Y2FeSbO7 (space group Imma) was studied in ML-r²SCAN+U, where its hole mass equals 1.85 m_e.